compound, symmetry, functional, estimated absorption edge offset above Eg [eV]
TlPaK2Te4, "P2/m, monoclinic", ML-r2SCAN+rVV10 shifted to the HSE06 gap, 0.57
Zn13H15RuN3O5, "Pc, monoclinic", ML-r2SCAN+rVV10 shifted to the HSE06 gap, 0.27
La3Ta2S2N5, P1, ML-r2SCAN shifted to the HSE06 gap, 0.33
Be2LiCsI4Cl2, "P1, triclinic", ML-r2SCAN+rVV10 shifted to the HSE06 gap, 0.24
C13H15NO2, "P-1, triclinic", ML-r2SCAN+rVV10 shifted to the HSE06 gap, 0.06
Mn2FeNb2O8, C2/c, ML-r2SCAN+U shifted to the HSE06 gap, 0.08
CeK2F6, "Immm, orthorhombic", ML-r2SCAN shifted to the HSE06 gap, 0.12
PbBaO2F12, "P-1, triclinic", ML-r2SCAN+U shifted to the HSE06 gap, 0.06
C3HI2NS, "P21/c, monoclinic", ML-r2SCAN+rVV10 shifted to the HSE06 gap, 0.10
MnCoCu2O4, "Fmmm, orthorhombic", ML-r2SCAN+U shifted to the HSE06 gap, 0.19
SrCTeO6, "P312, trigonal", ML-r2SCAN shifted to the HSE06 gap, 0.51
Ag9Ti3Sc9Se16O8, "P-1, triclinic", ML-r2SCAN shifted to the HSE06 gap, 0.21
FeY2LiO6, "P21/c, monoclinic", ML-r2SCAN shifted to the HSE06 gap, 0.13
Al2Mg3N4, "C2/c, monoclinic", ML-r2SCAN+rVV10 shifted to the HSE06 gap, 0.13
Gd2Sn2O7 (gadolinium stannate), "C2/m, monoclinic", ML-r2SCAN shifted to the HSE06 gap, 0.14
Co2TaCa3Po3O15, "C2/c, monoclinic", ML-r2SCAN+rVV10 shifted to the HSE06 gap, 0.17